Values estimated by a neural network for known or invented materials (not simulated directly).

Q: What does ML-r2SCAN give for Y5V2N8 [I4/mmm]?
A: The net magnetic moment is 0.000 μB/atom.

Q: What does ML-r2SCAN+U give for HfNb2O7 [#29]?
A: The net magnetic moment is 0.000 μB/atom.

Task: estimate the ML-r2SCAN+U result for Ca2Ru9O13 [#2].
Answer: net magnetic moment 0.001 μB/atom

Task: estimate the ML-r2SCAN result for Sr2CuInGeAs [#11].
Answer: net magnetic moment 0.000 μB/atom

Q: What does ML-r2SCAN+U+rVV10 give for hafnium pyrovanadate [#148]?
A: The net magnetic moment is 0.000 μB/atom.

Task: estimate the ML-r2SCAN result for Ba2CdTeO6 [C2/m].
Answer: net magnetic moment 0.000 μB/atom

Task: estimate the ML-r2SCANh result for Na4Cs4TcO4(SeO4)7 [Cm].
Answer: net magnetic moment 0.032 μB/atom

Task: estimate the ML-r2SCAN result for Na3Pu2BWN7 [#12].
Answer: net magnetic moment 0.514 μB/atom

Q: What does ML-r2SCAN give for Ca3Au4 [#148]?
A: The net magnetic moment is 0.000 μB/atom.

Task: estimate the ML-r2SCAN result for Sn2PtSi [#59].
Answer: net magnetic moment 0.000 μB/atom

Q: What does ML-r2SCAN+U give for Na3MgFe4Sb6O18 [#11]?
A: The net magnetic moment is 0.001 μB/atom.

Task: estimate the ML-r2SCAN result for TiNbBiO6 [#2].
Answer: net magnetic moment 0.000 μB/atom

Q: What does ML-r2SCAN+U+rVV10 give for GaTiO2 [Ima2]?
A: The net magnetic moment is 0.000 μB/atom.

Task: estimate the ML-r2SCAN+rVV10 result for Sn4TeSe3 [R3m].
Answer: net magnetic moment 0.000 μB/atom

Task: estimate the ML-r2SCAN+rVV10 result for Ca3IrBi3 [#31].
Answer: net magnetic moment 0.000 μB/atom

Task: estimate the ML-r2SCAN result for Ba3TiIn2Sn2Au3 [#63].
Answer: net magnetic moment 0.001 μB/atom